Machine-learning estimates, not calculations

When the As_Ca-P_Ca pair in CaF2 [Fm-3m] is calculated with ML-estimated HSE06 (remark: shallow levels aren't counted), the transition level above valence band (+5/+4) is 1.51 eV.

When Ag substituting for Si paired with Ga on the Si sublattice at nearest-neighbour distance in 4H-SiC is calculated with ML-estimated HSE06 (remark: shallow levels aren't counted), the position of the 0/-1 level above the VBM is 0.58 eV.

We ran surrogate HSE06 on Na on Ce's site next to Sr on Ce's site in fluorite CeO2 (remark: shallow levels aren't counted) and found that its transition level above valence band (-2/-3) is 1.27 eV.

We ran ML-HSE06 on Ti on Ge's site next to Y on Ge's site in quartz-type GeO2 (remark: shallow levels aren't counted) and found that its 0/-1 level relative to the VBM is 2.07 eV.

We ran ML-HSE06 on the nearest-neighbour pair of one Hf atom in place of a host Ga atom and interstitial Cu in wurtzite GaN (remark: shallow levels aren't counted) and found that its energy of the +2/0 transition above the valence band top is 2.5 eV.

We ran ML-estimated HSE06 on aluminum replacing a tin atom paired with lanthanum substituting for tin in cassiterite (SnO2) (remark: shallow levels aren't counted) and found that its ε(0/-1) − E_V is 1.14 eV.

We ran ML-estimated HSE06 on indium substituting for tungsten paired with nitrogen at a sulfur site in bulk 2H-WS2 (remark: shallow levels aren't counted) and found that its ε(-1/-2) − E_V is 0.65 eV.

When Lu on Hf's site next to interstitial C in HfO2 [Pca21] is calculated with estimated HSE06 (remark: shallow levels aren't counted), the +3/0 thermodynamic level (from VBM) is 3.32 eV.

We ran estimated HSE06 on the O vacancy beside C substituting for Si in hafnon, HfSiO4 (remark: shallow levels aren't counted) and found that its (-1/-2) level measured from the valence band maximum is 5.74 eV.

When Ca on Si's site next to a vacancy of Si in β-Si3N4 [P63/m] is calculated with ML-HSE06 (remark: shallow levels aren't counted), the position of the -4/-5 level above the VBM is 3.77 eV.

When Be in place of one Ti atom paired with Y replacing a Ti atom in anatase TiO2 is calculated with ML-HSE06 (remark: shallow levels aren't counted), the transition level for -1/-3 relative to the VBM is 1.61 eV.

We ran ML-estimated HSE06 on potassium replacing a boron atom paired with a V_B vacancy in hexagonal BN (remark: shallow levels aren't counted) and found that its position of the -3/-4 level above the VBM is 5.08 eV.

When Ag substituting for C next to one O atom in an interstitial position in diamond is calculated with ML-HSE06 (remark: shallow levels aren't counted), the -2/-3 ionization level above the VBM is 4.88 eV.

We ran ML-HSE06 on a complex of gold substituting for silicon and nickel substituting for silicon in zinc-blende SiGe [F-43m] (an ordered alloy) (remark: shallow levels aren't counted) and found that its transition level above valence band (-1/-2) is 0.65 eV.

When the nearest-neighbour pair of one Te atom in place of a host O atom and substitutional Ba on the Zr site in monoclinic ZrO2 is calculated with ML-HSE06 (remark: shallow levels aren't counted), the E(0/-2) − E_VBM is 2.5 eV.

We ran estimated HSE06 on N on O's site next to Se on O's site in wurtzite ZnO (remark: shallow levels aren't counted) and found that its +1/0 level, VBM-referenced is 0.95 eV.

We ran ML-estimated HSE06 on a Cu_i interstitial next to interstitial oxygen in bixbyite In2O3 [Ia-3] (remark: shallow levels aren't counted) and found that its +1/0 thermodynamic level (from VBM) is 1.83 eV.

We ran surrogate HSE06 on the Cu_Ga-S_Sb complex in zinc-blende GaSb [F-43m] (remark: shallow levels aren't counted) and found that its transition level above valence band (0/-1) is 0.04 eV.

When In at a site normally held by Ga and a single Ni interstitial on neighbouring sites in zinc-blende GaP [F-43m] is calculated with ML-estimated HSE06 (remark: shallow levels aren't counted), the transition level above valence band (+2/+1) is 0.03 eV.

We ran estimated HSE06 on niobium in place of one beryllium atom paired with the oxygen vacancy in wurtzite BeO (remark: shallow levels aren't counted) and found that its E(-2/-3) − E_VBM is 8.27 eV.

We ran ML-HSE06 on a nearest-neighbor pair of the Al vacancy and Na substituting for Al in wurtzite AlN (remark: shallow levels aren't counted) and found that its -4/-5 level, VBM-referenced is 3.68 eV.

We ran surrogate HSE06 on phosphorus substituting for silicon next to tellurium at an oxygen site in α-quartz SiO2 (remark: shallow levels aren't counted) and found that its position of the +1/-1 level above the VBM is 5.43 eV.

When the 1NN complex of S at a site normally held by O with the V_O defect in zircon-type ZrSiO4 is calculated with estimated HSE06 (remark: shallow levels aren't counted), the +4/+2 ionization level above the VBM is 0.92 eV.

We ran ML-HSE06 on Ga at a site normally held by La and the Ca-on-Al substitution side by side in rhombohedral perovskite LaAlO3 (remark: shallow levels aren't counted) and found that its position of the -1/-3 level above the VBM is 4.81 eV.

When K substituting for Ga as a nearest neighbour of C at a site normally held by Ga in beta-Ga2O3 [C2/m] is calculated with ML-HSE06 (remark: shallow levels aren't counted), the thermodynamic charge transition level (0/-1) from the valence band is 1.56 eV.

We ran estimated HSE06 on substitutional Re on the Ga sublattice next to S at an As site in zinc-blende GaAs [F-43m] (remark: shallow levels aren't counted) and found that its ε(+1/0) − E_V is 0.88 eV.

When S substituting for O immediately neighbouring substitutional F on the O site in α-Al2O3 [R-3c] is calculated with ML-HSE06 (remark: shallow levels aren't counted), the transition level for +1/-1 relative to the VBM is 7.26 eV.

When F at a site normally held by P as a nearest neighbour of substitutional C on the P site in zinc-blende InP [F-43m] is calculated with ML-HSE06 (remark: shallow levels aren't counted), the 0/-1 level relative to the VBM is 1.22 eV.

When an interstitial vanadium atom paired with a bismuth substitutional in diamond cubic silicon [#227] is calculated with ML-DFT-HSE06 (remark: shallow levels aren't counted), the (+1/0) defect level above the top of the valence band is 0.81 eV.